Estimates, from a fitted model

For each compound: ML-estimated formation enthalpy [eV/at.]; ML-estimated Young's modulus [GPa]
Zn0.7Cd0.3O = -1.63, 95
Y2Nb = 0.00, 66
LiAlH2CO5 = -2.07, 77
Cd0.8In0.2S = -0.75, 47.5
Si0.9Sb0.1 = 0.00, 129
KBrO2F2 = -1.14, 22.6
Sb2S5 (antimonic sulfide) = -0.21, 31.0
CuP = -0.13, 117
Ta3In = -0.03, 151
Rh2VGa = -0.54, 239
Ce3Ba = -0.02, 26.4
ordered Ge0.5Si0.5O2 = -2.56, 83
Al6Mo = -0.23, 213
CaPrO3 = -3.36, 150
InAgF4 = -2.20, 56
HfHg2 = -0.20, 111